Task: estimate the ML-r2SCAN+rVV10 result for 78.4SiO2–10.8Al2O3–8TiO2–2.8B2O3 glass (mol%) (remark: a learned potential made the glass).
Answer: density 2.37 g/cm³

Task: estimate the ML-r2SCAN+rVV10 result for 70.1BaO–29.9Nb2O5 glass (mol%) (remark: a learned potential made the glass).
Answer: density 4.97 g/cm³

Task: estimate the ML-r2SCAN result for glassy Al59W21Y8Si12 (remark: a learned potential made the glass).
Answer: density 6.47 g/cm³

Task: estimate the ML-r2SCAN+rVV10 result for As49Ge9Te42 glass (remark: a learned potential made the glass).
Answer: density 5.21 g/cm³